Compound & Theory & Remark & Reversible work of separation per unit interface area [J m-2] \\
\hline
AcTe$_2$Se bilayer & ML-r2SCAN+rVV10 & this method failed a lab check & 0.361 \\